Output of a DFT surrogate for possibly hypothetical materials (not first-principles results).

Calculations on PdCu3 (100) grown on BaS (100) with ML-r²SCAN+rVV10 yield a shortest interatomic distance across the interface of 2.39 Å. With ML-r²SCAN+rVV10, we obtain for Pb (111) grown on Ag2BaSnSe4 (010) a shortest interatomic distance across the interface of 3.08 Å.